Machine-learning estimates, not calculations

InP (indium phosphide), F–As complex (F$_{\mathrm{P}}$–As$_{\mathrm{In}}$)
functional: estimated hybrid DFT (HSE06)
pairing energy (energy released on pairing) for (As$_{\mathrm{In}}$–F$_{\mathrm{P}}$)$^{••}$ from As$_{\mathrm{In}}^{×}$ + F$_{\mathrm{P}}^{••}$: 1.52 eV

Si (silicon), Ge–Ag complex (Ge$_{\mathrm{Si}}$–Ag$_{\mathrm{Si}}$)
functional: ML-estimated hybrid DFT (HSE06)
pairing energy (energy released on pairing) for neutral pair from neutral constituents: 0.11 eV

alpha-quartz silica, Be–Al complex (Be$_{\mathrm{i}}$–Al$_{\mathrm{Si}}$)
functional: estimated hybrid DFT (HSE06)
remark: shallow levels aren't counted
transition level ε(+/-) measured from the VBM: 6.19 eV

GaN (gallium nitride), Cu–W complex (Cu$_{\mathrm{i}}$–W$_{\mathrm{Ga}}$)
functional: estimated hybrid DFT (HSE06)
remark: shallow levels aren't counted
transition level ε(3+/2+) measured from the VBM: 1.21 eV

diamond (carbon), Cl–Ru complex (Cl$_{\mathrm{i}}$–Ru$_{\mathrm{C}}$)
functional: estimated hybrid DFT (HSE06)
pairing energy (energy released on pairing) for (Ru$_{\mathrm{C}}$–Cl$_{\mathrm{i}}$)$^{×}$ from Ru$_{\mathrm{C}}^{×}$ + Cl$_{\mathrm{i}}^{×}$: 2.6 eV

monoclinic hafnium oxide (P2$_{1}$/c), S–Re complex (S$_{\mathrm{O}}$–Re$_{\mathrm{Hf}}$)
functional: ML-estimated hybrid DFT (HSE06)
pairing energy (energy released on pairing) for (Re$_{\mathrm{Hf}}$–S$_{\mathrm{O}}$)$^{•••••}$ from Re$_{\mathrm{Hf}}^{•••}$ + S$_{\mathrm{O}}^{••}$: -0.97 eV

rhombohedral LaAlO3 (R-3c), Cd on La's site next to Si on O's site
functional: ML-estimated hybrid DFT (HSE06)
pairing energy (energy released on pairing) for (Cd$_{\mathrm{La}}$–Si$_{\mathrm{O}}$)′′′ from Cd$_{\mathrm{La}}$′ + Si$_{\mathrm{O}}$′′: 0.52 eV

fluorite-type cobalt disilicide (Fm-3m), vacancy-mediated Bi diffusion on the Co sublattice
functional: ML-estimated DFT (r2SCAN)
migration barrier: 3.1 eV

molybdenite (molybdenum disulfide) (P6$_{3}$/mmc), vacancy–Ca complex (V$_{\mathrm{Mo}}$–Ca$_{\mathrm{Mo}}$)
functional: ML-predicted hybrid DFT (HSE06)
pairing energy (energy released on pairing) for neutral pair from neutral constituents: 2.41 eV

anatase TiO2 (I41/amd), Mg on Ti's site next to interstitial Fe
functional: ML-hybrid DFT (HSE06)
pairing energy (energy released on pairing) for Fermi level at the host's own trapped hole's level: 0.14 eV

garnet YAG (Ia-3d), interstitial Ru diffusion, q=0
functional: estimated DFT (r2SCAN)
migration barrier: 1 eV

diamond-cubic Ge (Fd-3m), Te on Ge's site next to interstitial H
functional: ML-predicted hybrid DFT (HSE06)
pairing energy (energy released on pairing) for p-type limit, E$_{F}$ = E$_{v}$: 0.41 eV

Al2O3 (R-3c), Hf migration by the interstitial mechanism, corundum, charge 0
functional: surrogate hybrid DFT (HSE06)
migration barrier: 2.22 eV

zinc-blende SiGe (F-43m), Lu–B complex (Lu$_{\mathrm{Ge}}$–B$_{\mathrm{Ge}}$), atomically ordered alloy
functional: ML-predicted hybrid DFT (HSE06)
remark: shallow levels aren't counted
transition level ε(0/-) measured from the VBM: 0.37 eV

β-Si3N4 (P63/m), Br on N's site next to Y on Si's site
functional: estimated hybrid DFT (HSE06)
remark: shallow levels aren't counted
transition level ε(+/-) measured from the VBM: 3.94 eV

InGaZnO$_{4}$ (IGZO) (P2/m), Ta–Mg complex (Ta$_{\mathrm{In}}$–Mg$_{\mathrm{Ga}}$), atomically ordered alloy
functional: surrogate hybrid DFT (HSE06)
pairing energy (energy released on pairing) for (Mg$_{\mathrm{Ga}}$–Ta$_{\mathrm{In}}$)$^{•}$ from Mg$_{\mathrm{Ga}}$′ + Ta$_{\mathrm{In}}^{••}$: 0.69 eV

zircon-type hafnium silicate (I4$_{1}$/amd), interstitial Pd diffusion, q=+1
functional: estimated DFT (r2SCAN)
migration barrier: 0.47 eV

cubic Y2O3 (Ia-3), Zr on Y's site next to interstitial Na
functional: ML-estimated hybrid DFT (HSE06)
pairing energy (energy released on pairing) for (Zr$_{\mathrm{Y}}$–Na$_{\mathrm{i}}$)$^{•}$ from Zr$_{\mathrm{Y}}^{×}$ + Na$_{\mathrm{i}}^{•}$: 0.21 eV

HfZrO$_{4}$ (HZO) (Pc), vacancy–B complex (V$_{\mathrm{Zr}}$–B$_{\mathrm{Zr}}$), atomically ordered alloy
functional: ML-predicted hybrid DFT (HSE06)
pairing energy (energy released on pairing) for (B$_{\mathrm{Zr}}$–V$_{\mathrm{Zr}}$)$^{×}$ from B$_{\mathrm{Zr}}^{×}$ + V$_{\mathrm{Zr}}^{×}$: 1.21 eV

TiC (Fm-3m), Se migration by the vacancy mechanism, rock-salt, on C's site, paired with a vacancy of C
functional: estimated DFT (r2SCAN)
migration barrier: 5.09 eV

wurtzite AlN (P63mc), Fe on Al's site next to Y on Al's site
functional: estimated hybrid DFT (HSE06)
pairing energy (energy released on pairing) for neutral pair from neutral constituents: 0.09 eV

ZnO (zinc oxide), vacancy-mediated As diffusion on the Zn sublattice, q=-1
functional: ML-DFT (r2SCAN)
migration barrier: 1.74 eV

4H-silicon carbide, Mg–As complex (Mg$_{\mathrm{Si}}$–As$_{\mathrm{C}}$)
functional: ML-estimated hybrid DFT (HSE06)
remark: shallow levels aren't counted
transition level ε(0/-) measured from the VBM: 0.88 eV

cubic Sc2O3 (Ia-3), Mg on Sc's site next to S on O's site
functional: ML-hybrid DFT (HSE06)
remark: shallow levels aren't counted
transition level ε(+/-) measured from the VBM: 2.32 eV

bixbyite indium oxide (Ia-3), Be–Zr complex (Be$_{\mathrm{i}}$–Zr$_{\mathrm{In}}$)
functional: ML-predicted hybrid DFT (HSE06)
pairing energy (energy released on pairing) for E$_{F}$ = E$_{v}$ + E$_{g}$/2: -0.73 eV

TiN (titanium nitride), vacancy-mediated P diffusion on the Ti sublattice
functional: ML-predicted DFT (r2SCAN)
migration barrier: 3.63 eV

tetragonal strontium titanate (I4/mcm), S–Lu complex (S$_{\mathrm{O}}$–Lu$_{\mathrm{Sr}}$)
functional: ML-hybrid DFT (HSE06)
pairing energy (energy released on pairing) for (Lu$_{\mathrm{Sr}}$–S$_{\mathrm{O}}$)$^{•}$ from Lu$_{\mathrm{Sr}}^{•}$ + S$_{\mathrm{O}}^{×}$: 0 eV

Si2N2O (Cmc21), Ti migration by the interstitial mechanism, orthorhombic, charge +1
functional: ML-hybrid DFT (HSE06)
migration barrier: 0.81 eV

bulk 2H-tungsten diselenide (P6$_{3}$/mmc), interstitial Au diffusion, q=+1
functional: ML-predicted DFT (r2SCAN)
migration barrier: 0.73 eV

GaP (gallium phosphide), interstitial Mn diffusion, q=+1
functional: surrogate hybrid DFT (HSE06)
migration barrier: 0.53 eV

monoclinic ZrO2 (P21/c), Sc on Zr's site next to interstitial Cr
functional: ML-hybrid DFT (HSE06)
pairing energy (energy released on pairing) for (Sc$_{\mathrm{Zr}}$–Cr$_{\mathrm{i}}$)$^{•••}$ from Sc$_{\mathrm{Zr}}^{×}$ + Cr$_{\mathrm{i}}^{•••}$: 0.66 eV

AlAs (aluminum arsenide), interstitial Ar diffusion, q=0
functional: ML-estimated DFT (r2SCAN)
migration barrier: 1.18 eV